| Compound | Symmetry | Case | Theory | Remark | Result |
|---|---|---|---|---|---|
| AgScZr₂Se₆ | P3̄1m, #162 | (0001) surface plane | an ML model of the study of adsorption in HSE06 (starting from r2SCAN's structures) | - | HSE06 adsorption energy of CO -0.6 eV |
| TaTe₂Se₂ | C2/c, #15 | (011) surface plane | ML-r2SCAN+rVV10 | - | WF 4.5 eV |
| Hg₃Au₃Si | P6₃/m, #176 | - | ML-r²SCAN | - | estimated VBM–CBM gap 0.0 eV |
| amorphous Si65B35 oxynitride with 6% N | - | - | ML-r2SCAN+rVV10 | a learned potential made the glass | Young's modulus 54 GPa |
| Ba₂Ge | Pnma, #62 | La_Ba | ML-r2SCAN with HSE06 band edges | further charges may be stable | (0/+) charge transition level above the VBM 0.3 eV |
| Sr₃Ca₂MnCd₁₅P₁₄ | P3̄m1, #164 | - | ML-r²SCAN | without LO-TO splitting | highest-frequency Γ mode without LO–TO splitting 295 cm⁻¹ |
| LaY₇O₁₂ | C2/c, #15 | Mg_Y | ML-r2SCAN with HSE06 band edges | further charges may be stable | (-/0) charge transition level above the VBM 1.1 eV |
| monolayer ZrSe2 on Sb(01-12) | - | - | ML-r2SCAN+rVV10 | - | unrelaxed interfacial cleavage energy 0.4 J/m2 |
| Pt₃Cr/ZrO₂, interfacial oxygen 4.5 nm⁻² | - | - | ML-r²SCAN | a learned potential made the glass; this method failed a lab check | effective work function 5.4 eV |
| RuO₂(110)/ML α-In₂Se₃ (tetrahedral In down) contact | - | - | ML-r2SCAN+rVV10 | - | unrelaxed interfacial cleavage energy 0.4 J/m2 |
| Sn | Fd3̄m, #227 | single germanium impurity atom | ML-r²SCAN | - | heat of solution with respect to the pure elemental solute 0.3 eV |
| MgBe2Se3 | Cmc21 | (010) surface | ML-r²SCAN | - | surface formation energy 0.5 J/m2 |